# Learned estimates of DFT results for materials that may not exist (not simulated directly)

ML-r2SCAN with HSE06's shift run on a-Si-O-N-H (19 at.% O, 17 at.% N and 9 at.% H, balance Si, density 2.040 g/cm³) (remark: a learned potential made the glass; this method failed a lab check) finished: refractive index n at λ = 633 nm = 2.586